## Li3Ca2US6 in C2/m
ML-r2SCAN+rVV10 results
remark: without LO-TO splitting
highest zone-center phonon frequency: 359 cm⁻¹

## KBiNb4O4F16 in C2
ML-r2SCANh results
remark: without LO-TO splitting
highest zone-center phonon frequency: 967 cm⁻¹

## In6SbO12 in R-3
ML-r²SCAN results
remark: without LO-TO splitting
highest zone-center phonon frequency: 711 cm⁻¹

## Mg14CSrO16 in P4/mmm
ML-r2SCANh results
remark: without LO-TO splitting
highest zone-center phonon frequency: 837 cm⁻¹

## ReGd3O8 in P4/mmm
ML-r²SCAN results
remark: without LO-TO splitting
highest zone-center phonon frequency: 846 cm⁻¹

## LiN3·H2O in P6_3/mcm
ML-r²SCAN results
remark: without LO-TO splitting
highest zone-center phonon frequency: 3542 cm⁻¹

## Zn4Be6Mg2S9O3 in R-3m
ML-HSEsol results
remark: without LO-TO splitting
highest zone-center phonon frequency: 868 cm⁻¹

## Ga2Sr6SiO6 in P1
ML-r²SCAN results
remark: without LO-TO splitting
highest zone-center phonon frequency: 686 cm⁻¹

## V3CaKP9O30 in Cm
ML-r²SCAN results
remark: without LO-TO splitting
highest zone-center phonon frequency: 1288 cm⁻¹

## ThCuF6 in P-1
ML-PBEsol+U results
remark: without LO-TO splitting
highest zone-center phonon frequency: 549 cm⁻¹

## ReAlSi in Fdd2
ML-r²SCAN results
remark: without LO-TO splitting
highest zone-center phonon frequency: 497 cm⁻¹

## langasite-type NbFe3Sr3Si2O14
ML-r2SCAN+U results
remark: without LO-TO splitting
highest zone-center phonon frequency: 990 cm⁻¹

## BiAlRh2Zr2 in I-42d
ML-r²SCAN results
remark: without LO-TO splitting
highest zone-center phonon frequency: 308 cm⁻¹

## SnGeClF3 in Aem2
ML-r²SCAN results
remark: without LO-TO splitting
highest zone-center phonon frequency: 493 cm⁻¹

## V4Y9S in Cmcm
ML-r²SCAN results
remark: without LO-TO splitting
highest zone-center phonon frequency: 261 cm⁻¹

## FeCaP2O7 in P-1
ML-r2SCAN+U results
remark: without LO-TO splitting
highest zone-center phonon frequency: 1179 cm⁻¹

## ZrYSbO6 in P-31c
ML-r2SCAN+rVV10 results
remark: without LO-TO splitting
highest zone-center phonon frequency: 707 cm⁻¹

## CuNa2Cs3F9 in P-3m1
ML-r²SCAN results
remark: without LO-TO splitting
highest zone-center phonon frequency: 477 cm⁻¹

## BaLaAgTe3 in C2221
ML-r2SCAN+rVV10 results
remark: without LO-TO splitting
highest zone-center phonon frequency: 147 cm⁻¹

## olivine-type CaLiAsO4
ML-r²SCAN results
remark: without LO-TO splitting
highest zone-center phonon frequency: 884 cm⁻¹

## BaSc2Se4 in Pmmn
ML-r²SCAN results
remark: without LO-TO splitting
highest zone-center phonon frequency: 283 cm⁻¹

## AgYCaSe3 in P-43n
ML-r2SCAN+rVV10 results
remark: without LO-TO splitting
highest zone-center phonon frequency: 207 cm⁻¹

## C2H12ClNNa2O8P2 in P2_1/m
ML-r2SCAN+rVV10 results
remark: without LO-TO splitting
highest zone-center phonon frequency: 3636 cm⁻¹

## V2Sr2Ba4I4O27 in P1
ML-r²SCAN results
remark: without LO-TO splitting
highest zone-center phonon frequency: 905 cm⁻¹